Machine-learning estimates, not calculations

With estimated r2SCAN+rVV10, we obtain for NbRh3(110) (Pm-3m) deposited on Al(111) (Fm-3m) a separation work of 4.84 J/m2.

With estimated r2SCAN+rVV10, we obtain for Fm-3m KBr(100) on R-3m KErTe2(10-14) a separation work of 0.48 J/m2.

With estimated r2SCAN+rVV10, we obtain for P3121 B2O3(01-11) on P213 RuSi(110) a separation work of 0.31 J/m2.

With estimated r2SCAN+rVV10, we obtain for Nb4AlC3(0001) (P63/mmc) deposited on VIr3(100) (Pm-3m) a separation work of 6.23 J/m2.

With estimated r2SCAN+rVV10, we obtain for ErSb(100) (Fm-3m) deposited on NdGa2(10-12) (P6/mmm) a separation work of 1.72 J/m2.

With estimated r2SCAN+rVV10, we obtain for NbC(100) (Fm-3m) deposited on BeO(10-10) (P63mc) (remark: this method failed a lab check: work of separation) a separation work of 0.71 J/m2.

Calculations on ZrTe3(001) (P21/m) deposited on InP(110) (F-43m) with estimated r2SCAN+rVV10 (remark: this method failed a lab check: work of separation) yield a separation work of 0.45 J/m2.

Calculations on NbRu(101) (P4/mmm) deposited on Ag3Sn(001) (Pmmn) with estimated r2SCAN+rVV10 yield a separation work of 3.08 J/m2.